ML-r2SCAN+rVV10 predicts that the (021) monoclinic SZr2F12 surface (P2_1/m) (from the bulk band edges) has a valence band maximum below the vacuum level of 9.6 eV.